Values estimated by a neural network for possibly hypothetical materials (not first-principles results):

## ZrNbAs (zirconium niobium arsenide) in I4/mmm, tetragonal
ML-r2SCAN, from the Fermi surface results
average plasma frequency ω_p: 4.12 eV

## Sr2Ni2Cu in R-3m
ML-r2SCAN+rVV10 results
plasma frequency ω_p: 3.76 eV

## Sc-Ag-Zn compound Sc2Ag8Zn in C2/m, monoclinic
ML-r2SCAN results
plasma frequency ω_p: 3.95 eV

## Mg-Mn-Ga compound MgMnGa2 in P4/mmm, tetragonal
ML-r2SCAN results
plasma frequency ω_p: 5.56 eV

## HfSnH2 in P3m1
ML-r2SCAN+rVV10 results
plasma frequency ω_p: 4.20 eV

## Y-Rh-Al compound Y5RhAl4 in P4/mmm, tetragonal
ML-r2SCAN results
plasma frequency ω_p: 3.25 eV

## Hf4FeGa3 in P42/mmc
ML-r2SCAN results
plasma frequency ω_p: 2.38 eV

## La-In compound La3In5 in Cmcm, orthorhombic
ML-r2SCAN results
plasma frequency ω_p: 2.24 eV

## Al2Sn2CoZnZr2 in P-4m2, tetragonal
ML-r2SCAN results
plasma frequency ω_p: 3.18 eV

## Y3Al9Ge2 in Immm
ML-r2SCAN results
plasma frequency ω_p: 4.55 eV

## AgIrRhSb in F-43m
ML-r2SCAN results
plasma frequency ω_p: 4.85 eV

## HfMn2B2 (hafnium manganese boride) in I4/mmm, tetragonal
ML-r2SCAN results
plasma frequency ω_p: 3.75 eV

## Cr6Fe6NiPdW10 in Cm
ML-r2SCAN results
plasma frequency ω_p: 2.30 eV

## Co2CrLaSi7B6 in Pmmm, orthorhombic
ML-r2SCAN results
plasma frequency ω_p: 2.07 eV

## Ac6In5N (actinium indium nitride) in R-3c, rhombohedral
ML-r2SCAN results
plasma frequency ω_p: 1.72 eV

## Tb-Os compound TbOs2 in P6_3/mmc, hexagonal
ML-r2SCAN results
plasma frequency ω_p: 3.90 eV